Crystal	Space group	Method	Shear modulus G [GPa]
cubic AgIr4Te8	F-43m, #216	ML-r2SCAN+rVV10	16.3
tetragonal Ru2Pt	I4/mmm, #139	ML-r²SCAN	178
orthorhombic Ca3Ni2In7	Cmmm, #65	ML-GGA-PBEsol	26.9
rhombohedral PdHfF6	R-3, #148	ML-r2SCAN+rVV10	20.9